At the ML-r²SCAN level, Cs$_{3}$K$_{6}$SnAs$_{4}$ [Cc] shows an effective mass of holes of 4.2 mₑ. According to ML-r2SCAN+rVV10, CaBi$_{2}$O$_{4}$ [Fdd2] has an effective mass of holes of 1.12 mₑ. According to ML-r2SCAN+U, Na$_{5}$MgO$_{5}$ [C2/m] has an effective mass of holes of 5.7 mₑ. According to ML-r2SCAN+U, Fe$_{3}$Cu$_{4}$Si$_{4}$Te$_{3}$As$_{3}$O$_{28}$ [P4$_{2}$nm] has an effective mass of holes of 9.9 mₑ. At the ML-r²SCAN level, C$_{7}$H$_{8}$OS$_{2}$ [Pca2$_{1}$] shows an effective mass of holes of 6.2 mₑ. At the ML-r2SCAN+U+rVV10 level, Pb$_{3}$MnCl$_{8}$ [C222] shows an effective mass of holes of 1.65 mₑ. At the ML-r²SCAN level, NaLiGeWN$_{4}$ [I-4] shows an effective mass of holes of 1.91 mₑ. At the ML-r2SCAN+rVV10 level, ordered K$_{0.25}$Rb$_{1.75}$BaZrSe$_{0.5}$S$_{3.5}$ [P-3m1] shows an effective mass of holes of 1.25 mₑ. According to ML-r2SCAN+rVV10, Si$_{10}$H$_{6}$N$_{6}$O$_{3}$ [P-1] has an effective mass of holes of 1.97 mₑ. At the ML-r2SCAN+rVV10 level, ZrTiSbWO$_{9}$ [P-1] shows an effective mass of holes of 7.2 mₑ. According to ML-r2SCAN+rVV10, KTl$_{2}$BS$_{3}$ [P2$_{1}$/m] has an effective mass of holes of 0.84 mₑ. At the ML-r²SCAN level, Sr2ScRuO6 [Fm-3m] shows an effective mass of holes of 2.00 mₑ.